## Sr3Ti4Nb4O21 (C2/c)
ML-r²SCAN shifted to the HSE06 gap results
optical absorption coefficient for vertical transitions at a wavelength of 589 nm: 0.0 per μm